Calculated results with some random noise added

| formula | symmetry | system | theory | remark | result |
|---|---|---|---|---|---|
| wurtzite BeO | - | F on O's site | approximate HSE06 | - | transition level above valence band (+1/-1) 7.73 eV |
| germanium | - | one Bi atom in place of a host Ge atom in the first coordination shell of C at a site normally held by Ge | approximate HSE06 | - | ε(+1/0) − E_V 0.68 eV |
| β-Ga2O3 | - | complex of Al on the Ga sublattice and Li on the Ga sublattice at nearest-neighbour separation | approximate HSE06 | - | location of ε(+1/0) above the valence band edge 0.94 eV |
| HfZrO4 | Pc | nearest-neighbour configuration of one W atom in place of a host Hf atom and N occupying one O site, an ordered alloy | approximate HSE06 | the host may rearrange around N_O–W_Hf(+7); N_O–W_Hf(+7) may not be converged; N_O–W_Hf(+5) may not be converged; a level of N_O–W_Hf may be missing | +7/+5 level, VBM-referenced 0.7 eV |
| baddeleyite-type HfO2 | - | nearest-neighbor pair of substitutional F on the O sublattice and Ca substituting for Hf | approximate HSE06 | at or just beyond a band edge in HSE06 | thermodynamic -1/-2 level above the valence band 5.77 eV |
| wurtzite GaN | P63mc | first-neighbour pair formed by substitutional B on the Ga site and Fe substituting for Ga | approximate HSE06 | - | +1/0 level relative to the VBM 0.28 eV |
| wurtzite AlN | P63mc | Y on Al's site next to interstitial H | approximate HSE06 | - | transition level above valence band (+1/-1) 3.54 eV |
| monoclinic ZrO2 | P21/c | complex of a C atom occupying an O site and substitutional Ca on the Zr sublattice | approximate HSE06 | the host may rearrange around C_O–Ca_Zr(+2); the host may rearrange around C_O–Ca_Zr(+1) | transition level for +2/+1 relative to the VBM 3.11 eV |